Approximate values from a learned model for real and hypothetical materials (not calculations).

1. Al0.3125Ga0.6875As/Al0.9375Ga0.0625As0.9375P0.0625 on ZnS(001): ML-HSE06 + SOC (remark: this method failed a lab check) valence band offset of Al0.3125Ga0.6875As with respect to Al0.9375Ga0.0625As0.9375P0.0625 0.42 eV
2. In0.5Al0.25Ga0.25As/InGaAs (In content 87.5%) heterojunction, strained to InP (001): ML-HSE06 + SOC (remark: this method failed a lab check) valence band offset of In0.5Al0.25Ga0.25As with respect to In0.875Ga0.125As -0.24 eV
3. GaAs/AlAs0.8125Sb0.1875 on AlAs0.9375P0.0625(001): ML-HSE06 + SOC (remark: this method failed a lab check) valence band offset of GaAs with respect to AlAs0.8125Sb0.1875 0.19 eV
4. SiGe (Ge content 96.875%)/Si0.65625Ge0.21875Sn0.125 heterojunction, strained to Si0.75Ge0.25 (001): ML-HSE06 + SOC (remark: this method failed a lab check) valence band offset of Si0.03125Ge0.96875 with respect to Si0.65625Ge0.21875Sn0.125 0.35 eV